Predictions of a model fitted to DFT:

[ML-r2SCAN] TiSi contact on CdZnTe2(001): interface energy = 0.86 J/m²